Approximate values from a learned model:

formula; theory; remark; work of separation [J/m²]
I4/mmm NbGa3(001) on I-42d ZnSnSb2(100); ML-r2SCAN+rVV10; this method failed a lab check; 1.48
NaI(100) on top of AgCu2PS4(010); ML-r2SCAN+rVV10; this method failed a lab check; 0.27
TiH2(112) on top of FeP2(001); ML-r2SCAN+rVV10; this method failed a lab check; 2.92
rhombohedral BaTiO3(11-20) on top of Cu3NbSe4(110), lattice match 2; ML-r2SCAN+rVV10; this method failed a lab check; 0.89
NbAs(103) on top of CrGeTe3(0001); ML-r2SCAN+rVV10; this method failed a lab check; 0.40
MoP(0001) on top of CoGe(100), lattice match 4; ML-r2SCAN+rVV10; this method failed a lab check; 4.41
Ca4As2O(001) on top of BaHI(001); ML-r2SCAN+rVV10; this method failed a lab check; 0.37
Fm-3m NaBr(100) on Pnma SnS(100); ML-r2SCAN+rVV10; this method failed a lab check; 0.26
Ca(100) on top of K2S3(010), lattice match 3; ML-r2SCAN+rVV10; this method failed a lab check; 2.53
K(100) on top of Ca2GeO4(101); ML-r2SCAN+rVV10; this method failed a lab check; 0.71
TiSi2(001) [Fddd] on top of PbS(100); ML-r2SCAN+rVV10; this method failed a lab check; 1.26
Pm-3m LaZn(110) on C2/c CaAl4O7(100); ML-r2SCAN+rVV10; this method failed a lab check; 1.20
Al(111) on top of GaAs(110); ML-r2SCAN+rVV10; this method failed a lab check; 0.92
R-3 MgPSe3(0001) on Pnma GeSe(100); ML-r2SCAN+rVV10; this method failed a lab check; 0.28
monoclinic MoO2(10-1) on top of MgO(100); ML-r2SCAN+rVV10; this method failed a lab check; 0.68
Ga(001) on top of Ca3BN3(100); ML-r2SCAN+rVV10; this method failed a lab check; 1.41
MgO2H2(0001) on top of TmNiSb(100), lattice match 2; ML-r2SCAN+rVV10; this method failed a lab check; 0.70
Cu15Si4(100) on top of hexagonal CdSe(10-10); ML-r2SCAN+rVV10; this method failed a lab check; 1.18
Pt(111) on top of TiSi(210), lattice match 2; ML-r2SCAN+rVV10; this method failed a lab check; 4.50
P63/mmc Ti(10-10) on F-43m InSb(111)B, fit 3; ML-r2SCAN+rVV10; this method failed a lab check; 3.02
P4/nmm BiOI(001) on P4/nmm SmSF(001); ML-r2SCAN+rVV10; this method failed a lab check; 0.36
Pnma IrGe(001) on P42/mnm MnF2(100); ML-r2SCAN+rVV10; this method failed a lab check; 0.62
WN(10-10) on top of Cu3Sn(001); ML-r2SCAN+rVV10; this method failed a lab check; 1.14
P4/nmm TaMoN(001) on I-4 Ni3P(110); ML-r2SCAN+rVV10; this method failed a lab check; 2.29
Ba2NF(01-12) on top of V(110), lattice match 4; ML-r2SCAN+rVV10; this method failed a lab check; 1.57
Fm-3m Tl2PtCl6(100) on Fm-3m CdF2(110), fit 2; ML-r2SCAN+rVV10; this method failed a lab check; 0.37
MgO(100) on top of Ba2Nb5O9(001); ML-r2SCAN+rVV10; this method failed a lab check; 1.92
CuAu3(100) on top of Cu2GeSe3(010); ML-r2SCAN+rVV10; this method failed a lab check; 1.53
V3Si(110) on top of orthorhombic CsPbBr3(010); ML-r2SCAN+rVV10; this method failed a lab check; 1.85
Y2SiO5(11-1) on top of KMgF3(100); ML-r2SCAN+rVV10; this method failed a lab check; 1.14
AlP(110) on top of Ta2N(10-10); ML-r2SCAN+rVV10; this method failed a lab check; 2.50
IrO2(100) on top of SiGe(110); ML-r2SCAN+rVV10; this method failed a lab check; 3.64